Machine-learning estimates for known or invented materials (not calculations)

At the ML-r²SCAN, quasi-harmonic to first order level, Ti3Mo2C3N2 (P63/mmc) shows a r²SCAN orientation-averaged coefficient of linear thermal expansion at 300 K of 6.0 ×10⁻⁶ K⁻¹.
At the ML-r²SCAN+rVV10 level, Rb5Lu3Cr2Se10 (I-4m2) shows a hole effective mass mp* of 1.42 m₀.
According to ML-r2SCAN meta-GGA, CeCu4Cd (F-43m) has an estimated band gap of 0.00 eV.
According to ML-r2SCAN meta-GGA, Ti42Al14Fe7Ni7Pt (P-62m) has a formation energy of -0.34 eV/atom.
At the ML model of a dielectric-dependent hybrid with spin–orbit coupling level, the BiYO3/PbSnO3 heterojunction on PrScO3(001) (remark: this method failed a lab check) shows a valence band lineup (first layer measured from the second layer) of 0.48 eV.
At the ML-r²SCAN+rVV10 level, C12H10CdN2O4 (P1) (at 300 K) shows an isotopically pure lattice thermal conductivity of 1.69 W/m-K.
According to ML-r2SCAN meta-GGA, W3Ti on amorphous Al2O3 (remark: a learned potential made the glass; this method failed a lab check) has an effective work function of 3.87 eV.
According to ML-r²SCAN with HSE06 band edges, substitutional Rh on the O site (Rh_{O}) in Sc2Si2O7 (P21/c) (under the most favorable growth conditions for the defect) (remark: further charges may be stable) has an energy of defect formation with the Fermi level at the gap centre of 3.43 eV.
At the ML-r²SCAN+rVV10 level, amorphous Si0.91Zn0.09O1.91 (remark: a learned potential made the glass) shows a ΔE_form of -2.88 eV/atom.
According to ML-HSE06 hybrid DFT, the (101) C11H13NO2 surface (C2) (from the bulk band edges) has an ionisation energy of 6.24 eV.
According to ML-r2SCAN meta-GGA, Mg3Sc7Co8 (P6422) has a bare plasma frequency ωpl of 1.69 eV.
According to ML-r²SCAN+rVV10, amorphous Ge34As32Se34 (remark: a learned potential made the glass) has a ΔE_form of -0.04 eV/atom.